According to ML-r2SCAN meta-GGA, Ba on top of AlAs (001) has a specific interfacial energy of -1.6 J/m^2.
At the ML-r2SCAN meta-GGA level, Pd5In3 on Ge(110) shows a specific interfacial energy of 0.5 J/m^2.
According to ML-r2SCAN meta-GGA, V3Pd on top of AlSb (001) has a specific interfacial energy of 0.7 J/m^2.
According to ML-r2SCAN meta-GGA, PtSn on top of ZnSe (001) has a specific interfacial energy of 1.0 J/m^2.
According to ML-r2SCAN meta-GGA, YCu5 on InAlAs2(001) has a specific interfacial energy of 0.1 J/m^2.
According to ML-r2SCAN meta-GGA, Ti2Ga on Ga2AsSb(001) has a specific interfacial energy of 0.5 J/m^2.
According to ML-r2SCAN meta-GGA, CaAu5 on top of BeTe (001) has a specific interfacial energy of -0.1 J/m^2.
According to ML-r2SCAN meta-GGA, NbRh3 on top of 4H-SiC (000-1) has a specific interfacial energy of 0.8 J/m^2.
At the ML-r2SCAN meta-GGA level, ReO3 on top of ZnTe (001) shows a specific interfacial energy of -0.6 J/m^2.
According to ML-r2SCAN meta-GGA, MoIr on CdZnTe2(110) has a specific interfacial energy of 1.5 J/m^2.
According to ML-r2SCAN meta-GGA, PdCoO2 on top of ZnS (001) has a specific interfacial energy of -0.9 J/m^2.
At the ML-r2SCAN meta-GGA level, YSn3 on Ga2AsP(001) shows a specific interfacial energy of 0.1 J/m^2.